Surrogate-model predictions for materials that may not exist (not simulated directly):

formula; symmetry; functional; free-carrier plasma energy without interband screening [eV]
Ca7GaSn15Au3; P2/m; ML-r²SCAN; 3.84
Ti6Mg5 intermetallic; P63/mmc; ML-r²SCAN; 2.04
La2TiPd intermetallic; P4/mmm; ML-r²SCAN; 3.19
W4CoSi; P4/nbm; ML-r²SCAN; 3.55
Co2TiAl; Fm-3m; ML-r²SCAN; 4.03
Ag4Sn intermetallic; I4/m; ML-r²SCAN; 6.78
Y2Pd9Al intermetallic; P4/mmm; ML-r²SCAN; 3.52
BaLaV2Ge2; P-3m1; ML-r²SCAN; 2.25
zinc indium germanide (ZnIn2Ge); P4/mmm; ML-r²SCAN; 9.75
Hf2Pd2Sn intermetallic; P21/m; ML-r²SCAN; 3.04
titanium platinum germanide (Ti2Pt9Ge); P4/mmm; ML-r²SCAN; 2.11
copper manganese titanium sulfide (Cu2Mn3TiS8); R-3m; ML-r²SCAN; 1.90
lanthanum cesium zinc germanide (La2CsZn3Ge4); P-4m2; ML-r²SCAN; 3.65
MgAg14Sn intermetallic; P-43m; ML-r²SCAN; 6.25
bismuth thallium selenide (BiTl2Se4); Imma; ML-r²SCAN+rVV10; 2.66
Y3Ag2Zn7; R-3m; ML-r²SCAN; 4.58
Co5Zn3 intermetallic; Cmmm; ML-r²SCAN; 5.45
In6GaBi2 intermetallic; C2/m; ML-r²SCAN+rVV10; 6.09
hafnium nickel arsenide (Hf2Ni2As3); C2/m; ML-r²SCAN; 2.71
Co2GaCu2 intermetallic; Immm; ML-r²SCAN; 5.82
Mg3Ru2Ir intermetallic; C2/m; ML-r²SCAN; 4.36
Y2BeFe6B6Se12; P-3m1; ML-r²SCAN; 1.09
magnesium scandium telluride (MgSc9Te13); P4/mbm; ML-r²SCAN; 2.13
praseodymium scandium zinc oxide (Pr21Sc8ZnO8); I4mm; ML-r²SCAN; 1.96